Machine-learning estimates, not calculations

The Ti_Al–Hᵢ pair in cubic AlAs was studied in estimated HSE, where its E_bind for neutral defects (> 0 is attractive) equals 1.49 eV.
Within estimated HSE, the Hf_Ga–Beᵢ pair in beta-Ga₂O₃ (No. 12) is found to have an E_bind for (Hf_Ga–Beᵢ)••• from Hf_Ga• + Beᵢ•• (> 0 is attractive) of -0.78 eV.
Within surrogate HSE, the As_N–Feᵢ pair in alpha-GaN is found to have an E_bind for (As_N–Feᵢ)• from As_N× + Feᵢ• (> 0 is attractive) of 0.23 eV.
Within ML-HSE, the Zr_La–Niᵢ pair in rhombohedral LaAlO₃ (No. 167) is found to have an E_bind for n-type limit, EF = Ec (> 0 is attractive) of 0.85 eV.
The Naᵢ–Oᵢ pair in diamond-cubic Ge (No. 227) was studied in ML-predicted HSE, where its E_bind for n-type limit, EF = Ec (> 0 is attractive) equals 0.37 eV.
The W_Hf–Coᵢ pair in ferroelectric orthorhombic HfO₂ was studied in ML-predicted HSE, where its E_bind for n-type limit, EF = Ec (> 0 is attractive) equals 0.12 eV.
Within ML-predicted HSE, the B_Si–Ge_Si pair in beta-SiC is found to have an E_bind for EF = Ev + Eg/2 (> 0 is attractive) of 0 eV.
Within ML-HSE, the C_Al–Ge_Al pair in wurtzite AlN (No. 186) is found to have an E_bind for (C_Al–Ge_Al)× from C_Al′ + Ge_Al• (> 0 is attractive) of 1.01 eV.
Within ML-estimated HSE, the F_O–Si_Zn pair in B4 ZnO is found to have an E_bind for neutral defects (> 0 is attractive) of -1.35 eV.
Cu on Si's site next to Zr on Si's site in alpha-quartz SiO2 (P3221) was studied in ML-predicted HSE, where its E_bind for (Cu_Si–Zr_Si)′′′ from Cu_Si′′′ + Zr_Si× (> 0 is attractive) equals 0.4 eV.
The Ta_Hf–Zn_Hf pair in HfZrO₄ (No. 7) (an ordered alloy) was studied in surrogate HSE, where its E_bind for neutral defects (> 0 is attractive) equals 4.02 eV.
Within ML-estimated HSE, the Ge_Ca–Coᵢ pair in cubic CaF₂ is found to have an E_bind for (Ge_Ca–Coᵢ)′′′ from Ge_Ca′′ + Coᵢ′ (> 0 is attractive) of 1.46 eV.
Within ML-estimated HSE, the C_O–Crᵢ pair in MgO (No. 225) is found to have an E_bind for (C_O–Crᵢ)′′ from C_O′′ + Crᵢ× (> 0 is attractive) of 0.96 eV.
Within ML-predicted HSE, the Cl_N–V_N pair in hexagonal BN is found to have an E_bind for (Cl_N–V_N)× from Cl_N× + V_N× (> 0 is attractive) of 2.21 eV.
C on Si's site next to Ta on Si's site in β-Si3N4 (P63/m) was studied in ML-predicted HSE, where its E_bind for neutral defects (> 0 is attractive) equals 1.39 eV.
Substitutional magnesium neighboring a vanadium interstitial in diamond (C) was studied in ML-predicted HSE, where its E_bind for (Mg_C–vanadiumᵢ)× from Mg_C′ + vanadiumᵢ• (> 0 is attractive) equals 4.92 eV.